crystal & symmetry & functional & predicted band gap [eV] \\
\hline
orthorhombic Ge2NiO5 & No. 31 & ML-HSE06 & 3.29 \\
Ge5As2S8 & Im-3m & ML-GW (G0W0 from HSE06) & 1.31 \\
orthorhombic Co4Ga2NiPt2 & No. 35 & ML-HSE06 & 0.00 \\
tetragonal CuF8Fe2 & No. 82 & ML-HSE06 & 4.32 \\
TiSn2Se6 & Pnn2 & ML-HSE06 & 0.74 \\
CsRb3Lu4O8 & R-3m & ML-HSE06 & 4.48 \\
Sc2Se2S & R3m & ML-HSE06 & 1.66 \\
orthorhombic Be4MgTe7Zn2 & No. 61 & ML-HSE06 & 2.71 \\